Estimated by a model fitted to DFT

According to surrogate r2SCAN, mobile interstitial Y carrying total charge +3 in Al2O3 (corundum) has a kinetic barrier to long-range diffusion of 3.91 eV.
At the surrogate HSE06 level, Hf on Cd moving with a neighbouring V_Cd in the 0 charge state in zinc-blende CdTe shows an energy barrier for diffusion (excluding formation) of 1.42 eV.